# Approximate values from a learned model for materials that may not exist

ML-r2SCAN meta-GGA run on Ti15Ga3BiSb3 (space group P-4m2) finished: volume-normalised absorption cross-section of a small spherical particle in water over 700–1350 nm = 4.6 μm²/μm³
ML-HSEsol run on Dy2ZrO5 (space group Cmcm, No. 63) finished: volumetric mass density = 6.7 g/cc
ML-r2SCAN meta-GGA run on Pd14SnF (space group Cm) finished: interband ε2 at 3 eV = 10
ML-r2SCAN meta-GGA run on Fe3Pd4Al2 (space group P-3m1, No. 164) finished: ħω_p (intraband, unscreened) = 5.5 eV
ML-r2SCAN+rVV10 run on C10H7IBr4O7 (space group P-1) finished: cohesion energy = 4.5 eV atom⁻¹
ML-r2SCAN+rVV10 with HSE06 band edges run on KNdS2(0001) covered by Ag(100) (remark: this method failed a lab check; 4f levels left out) finished: ΦBp = 0.3 eV
ML-r2SCAN meta-GGA run on Ca2ZnSnF8 (space group P2/m, No. 10) finished: vl = 5.0 km/s
ML-r2SCAN+U run on CaCoOsO6 (space group P312, No. 149) finished: electron m* (∥ c) = 10 m₀
ML-r2SCAN meta-GGA run on Ta3AlGa12Pd2 (space group C2/m, No. 12) finished: formation energy per atom including spin-orbit coupling = -0.2 eV atom⁻¹
ML-r2SCAN meta-GGA run on RbBaBi2CoFe3O10 (space group Pmm2, No. 25) finished: site magnetic moment (max.) = 3.7 μB
ML-r2SCAN+rVV10 run on Cs3Rb2NaAs2 (space group P3m1, No. 156) finished: energy distance from the lowest conduction band to the next = 1.6 eV
ML-r2SCAN meta-GGA run on Zr6Zn2In6Cu4Sn3 (space group Cmcm, No. 63) finished: wavelength at the reflectance minimum = 469 nm